Learned estimates of DFT results for materials that may not exist:

[ML-r2SCAN+rVV10] non-crystalline Sc-Nb-Al-B-O (cation ratio Sc:Nb:Al:B = 42:34:18:6) (remark: a learned potential made the glass): mean coordination of the cations = 5.55
[ML-r2SCAN meta-GGA] NiPa12Au3 [P4/mmm]: unscreened plasma energy of free electrons = 2.97 eV
[ML-r2SCAN meta-GGA] MgNi2Ir3Pt6 [P4/mmm]: states at Fermi level with spin-orbit coupling = 0.97 per eV per atom
[ML-r2SCAN+rVV10] La4BiTe2Se [P2/m]: absorption of a small sphere in water (700 to 1350 nm) = 19.3 μm²/μm³